Neural-network predictions for known or invented materials (not calculations).

Q: What does ML-r²SCAN give for La2Ni4AuSi3 (space group No. 115)?
A: The transverse speed of sound is 2.2 km/s.

Task: estimate the ML-r²SCAN result for Zr5Cs3 (space group P4/mmm).
Answer: transverse speed of sound 1.5 km/s

Task: estimate the ML-r²SCAN result for Ti4Cr4Cd12Ir3Rh9 (space group R-3m).
Answer: transverse speed of sound 2.3 km/s

Q: What does ML-r²SCAN give for MgCd3P2SeS (space group I-4m2)?
A: The transverse speed of sound is 2.1 km/s.

Q: What does ML-r²SCAN+rVV10 give for SrSnBi2 (space group No. 123)?
A: The transverse speed of sound is 1.3 km/s.

Q: What does ML-r²SCAN give for Co5Sn3Sb3Ru5 (space group No. 119)?
A: The transverse speed of sound is 2.6 km/s.

Task: estimate the ML-r²SCAN result for Ba2Rh2As2N (space group C2/m).
Answer: transverse speed of sound 2.1 km/s

Task: estimate the ML-r²SCAN result for AgNb3S6 (space group P63/mcm).
Answer: transverse speed of sound 2.4 km/s

Q: What does ML-r²SCAN give for PtCo7 (space group Fm-3m)?
A: The transverse speed of sound is 2.9 km/s.

Task: estimate the ML-r²SCAN result for InMg16Al12 (space group Pbcm).
Answer: transverse speed of sound 3.6 km/s

Q: What does ML-r²SCAN give for Hf2Ti2Nb8Ga2C3 (space group P2/m)?
A: The transverse speed of sound is 3.1 km/s.

Q: What does ML-r²SCAN give for HfPt2Ge3 (space group No. 187)?
A: The transverse speed of sound is 1.9 km/s.

Task: estimate the ML-r²SCAN result for LiZrIrGe (space group No. 216).
Answer: transverse speed of sound 2.6 km/s

Q: What does ML-r²SCAN+U give for Sr3LaAl2O8 (space group No. 38)?
A: The transverse speed of sound is 3.8 km/s.

Task: estimate the ML-r²SCAN result for Ba2AgAl4Si3 (space group Cm).
Answer: transverse speed of sound 3.0 km/s

Task: estimate the ML-r²SCAN result for Ca3In9Sb4P8 (space group No. 123).
Answer: transverse speed of sound 2.3 km/s